Q: What does ML-r2SCAN+rVV10 give for Sb(0001) on MgTiO3(0001) (ilmenite structure) (remark: this method failed a lab check)?
A: The work of separation W_sep is 0.38 J m-2.